Estimates, from a fitted model

# ML-estimated bulk modulus [GPa]; ML-estimated Young's modulus [GPa]; ML-estimated average volume per atom [Å³]
AlW2C is 262 293 12.8
Nb3Co3C (Fd-3m) is 253 285 12.9
samarium bismuth iridium oxide (Sm$_{1.97}$Bi$_{0.03}$Ir$_{2}$O$_{7}$) is 199 198 12.3
copper gallium chromium oxide (CuGa$_{0.57}$Cr$_{0.43}$O$_{2}$) is 169 158 11.1
Co$_{2}$Ca$_{2}$SiO$_{7}$ is 126 155 11.4
HfHo6Se9S2 is 72 91 24
H$_{4}$PbF$_{3}$N is 29.2 36.1 10.5
AsSbCr$_{2}$O$_{8}$ (P4$_{2}$/mnm) is 183 264 10.4
Cr$_{2}$Te$_{3}$O$_{12}$ is 128 202 11.7
Cu$_{2}$Nb$_{6}$Te$_{2}$O$_{21}$ (C2/m) is 96 126 13.0
intermetallic ScAlPd is 116 115 17.4
iron oxide (Fe$_{13}$O$_{2}$) is 154 185 11.6
AuW3Zr9N19 is 211 256 12.0
CsAsCO is 14.3 16.4 27
ScNO$_{3}$ is 69 77 12.0
copper sulfide (Cu$_{4}$S$_{3}$) is 87 68 16.0
HfN2 is 314 453 9.9
Cr2RuC is 268 346 10.5
GaAs$_{3}$O$_{9}$ is 48.0 80 13.4
intermetallic Ta$_{0.54}$V$_{0.46}$ is 173 136 16.2
intermetallic Tb$_{0.9}$Sm$_{0.1}$ is 40.1 53 32
lutetium tantalum carbide (LuTa$_{2}$C$_{2}$) is 205 311 14.0
HoFe2F9 is 45.5 74 14.2
chromium gallium oxide (Cr$_{1.7}$Ga$_{0.3}$O$_{3}$) (R-3c) is 229 277 9.7
intermetallic KYPt is 33.8 37.6 30
rubidium aluminum copper phosphide (Rb$_{2}$Al$_{3}$Cu$_{6}$P$_{9}$) is 65 87 18.5
AlTe$_{3}$Ge is 34.0 40.8 30
SrSm$_{2}$B$_{2}$O$_{7}$ is 122 132 12.5
NaCoSb (P4/nmm) is 38.2 52 21
europium copper oxide (EuCuO$_{3}$) is 163 177 11.3
NCu$_{2}$Se$_{2}$ is 55 48.5 17.6
YbOSb$_{2}$ (P4/nmm) is 63 61 22